## Au₄Si in I4/m, no. 87, (121) facet
an ML model of the study of adsorption in HSE06 (starting from r2SCAN's structures) results
adsorption energy of CO by HSE06: -0.44 eV

## Sb₃Se₄ in R3̄m, no. 166, neutral vacancy on the antimony sublattice, Sb-rich
ML-r2SCAN+rVV10 results
formation energy: -0.78 eV

## amorphous As11Se89
ML-r2SCAN+D3 results
remark: a learned potential made the glass
formation energy: 0.07 eV/atom

## La2Sm3As6Pd12Au18 in I4/mmm
ML-DFT-r2SCAN results
shear modulus: 30.2 GPa

## carbon in P6₃/mmc, no. 194, dilute substitutional nitrogen
ML-r2SCAN+rVV10 results
heat of solution from its element: 1.02 eV

## amorphous 59.7HfO₂–35.6BaO–4.7Ga₂O₃ (mol%)
ML-r2SCAN+rVV10 results
remark: a learned potential made the glass
Young's modulus: 81 GPa

## lanthanum monoarsenide in F4̄3m, no. 216, single La ↔ As site swap, charge: 0
ML-DFT-r2SCAN results
energy to exchange two nearby atoms: 5.52 eV

## ZrTeO₄ in Pna2₁, no. 33
ML-r2SCANh results
predicted band gap: 4.41 eV

## Sc₃In₄Ni in I4/mcm, no. 140, (112) facet
ML-DFT-r2SCAN results
work function: 3.79 eV

## monolayer ZrS3 on Ru(10-10)
ML-r2SCAN+rVV10 with HSE06 band edges results
remark: this method failed a lab check
electron barrier: 0.17 eV

## Mg4Pd4GeSb3 in P-43m, (211) surface
ML-DFT-r2SCAN results
adsorption energy of H by r2SCAN: -0.26 eV

## LiYbBi in P31m, no. 157, (0001) facet
ML-r2SCAN+rVV10 results
work function: 2.56 eV

## LiGa₃P₂Se₂ in P4̄m2, no. 115, (112) facet, from the bulk band edges
ML-DFT-HSE06 results
ionization energy: 5.91 eV

## LaNiTiGe₂ in P4/nmm, no. 129
ML-DFT-HSE06 results
predicted band gap: 0.00 eV

## PbHf₀.₇₅Sn₀.₂₅O₃/Sr₀.₅Pb₀.₅HfO₃ heterojunction on a (001) PbSnO₃ substrate
an ML model of a dielectric-dependent hybrid + spin-orbit coupling results
remark: this method failed a lab check
electron barrier from the first layer into the second: 0.87 eV

## GaSGeN in R3m
ML-DFT-r2SCAN results
mean electron effective mass: 0.47 m_e